| compound | space group | case | method | remark | result |
|---|---|---|---|---|---|
| t-ZrO2(101)/K2PtCl4(111) | - | - | ML-r²SCAN+rVV10 | this method failed a lab check | work of separation 0.49 J/m^2 |
| Ca3Al2As4 | I41/amd | Ca migration by the vacancy mechanism, charge: 2, path: the easiest | ML-r²SCAN+rVV10 on a learned potential's paths | - | migration barrier 0.83 eV |
| SiO2-TeO2 glass (38 mol% TeO2, balance SiO2) | - | - | ML-r²SCAN+rVV10 | a learned potential made the glass | density 3.67 g/cm³ |
| In(101)/NbRh3(111) | - | - | ML-r²SCAN+rVV10 | this method failed a lab check | work of separation 3.04 J/m^2 |
| thallium thiocyanate (TlSCN) | Pbcm, no. 57 | - | ML-r²SCAN+rVV10 | - | bulk modulus K 21.0 GPa |
| half-Heusler BiNiTb | - | at 300 K | ML-DFT (r2SCAN) | - | monoisotopic lattice thermal conductivity 9.5 W m⁻¹ K⁻¹ |
| Al2FrSbTe2 | P-4m2, no. 115 | aluminum-on-antimony antisite defect, in the growth that favours it most | ML-r²SCAN+rVV10 with HSE06 band edges | further charges may be stable | energy of defect formation with the Fermi level at the gap centre 1.66 eV |
| Ta16MnNi7O48 | C2/m, no. 12 | - | ML-r²SCAN+U | - | hole effective mass mh* 17.0 m₀ |
| MnAl4Bi2O10 | P21/c | - | ML-r²SCAN+U | - | hole effective mass mh* 16.4 m₀ |
| NaZn3Cd2HS6 | Ibam | - | ML-r²SCAN+rVV10 | - | hole effective mass mh* 1.42 m₀ |
| Sr5Ge2N6 | C2/c | (001) surface, from the bulk band edges | ML-hybrid DFT (HSE06) | - | valence band maximum below the vacuum level 2.59 eV |
| wurtzite-derived Zn2PN3 | - | - | ML-DFT (r2SCAN) | - | optical permittivity ε_opt 5.09 |
| Fe(110) on CaF2(110) (fluorite structure) | - | - | ML-r²SCAN+rVV10 | this method failed a lab check | work of separation 0.68 J/m^2 |
| GaMg2FrS4 | I-42m, no. 121 | sulfur vacancy | ML-hybrid DFT (HSE06) | further charges may be stable | acceptor ionization energy (0/−) 3.80 eV |
| ZnSe(001) covered by WN | - | - | ML-DFT (r2SCAN) | - | interfacial energy γ -0.66 J/m^2 |
| Ag8Cd3MgNa4 | Pmma, no. 51 | - | ML-DFT (r2SCAN) | - | intrinsic resistivity at 300 K 8.8 μΩ-cm |
| Sn(100) on Bi2O3(010) (bismite structure) | - | - | ML-r²SCAN+rVV10 with HSE06 band edges | - | Schottky barrier Φn 1.03 eV |
| IrPTe | Pbca, no. 61 | phosphorus-site oxygen | ML-hybrid DFT (HSE06) | further charges may be stable | acceptor ionization energy (0/−) 1.23 eV |
| GaN(000-1) covered by Ti2Cu3 | - | - | ML-r²SCAN with HSE06 band edges | this method failed a lab check | Schottky barrier Φn 0.63 eV |
| ordered InAs0.5P0.5 | P-4m2, no. 115 | hydrogen interstitial defect | an ML model of the study of a defect (r²SCAN+rVV10, against HSE06's band edges) | further charges may be stable | defect formation enthalpy at mid-gap EF under the growth conditions most favourable to the defect 1.39 eV |
| Co5In2S | I4/mcm | In and Co on each other's sites, charge: 0 | ML-DFT (r2SCAN) | - | ΔE for site exchange of a nearby atom pair 1.39 eV |
| Fm-3m NbN(100) on P-3m1 Ge2Sb2Te5(0001) | - | - | ML-r²SCAN+rVV10 | this method failed a lab check | work of separation 0.79 J/m^2 |
| scandium tantalate (ScTaO4) | P21212, no. 18 | - | ML-DFT (r2SCAN) | - | ε(0) 38.9 |
| Cu2Dy2O5 | P-1, no. 2 | neutral copper vacancy, Cu-rich | ML-DFT (r2SCAN) | - | ΔEf 2.05 eV |